# Approximate values from a learned model for known or invented materials

[ML-r2SCAN] TiIrAs (space group F-43m), at 300 K: frequency below which heat is carried (50%) = 71.0 cm-1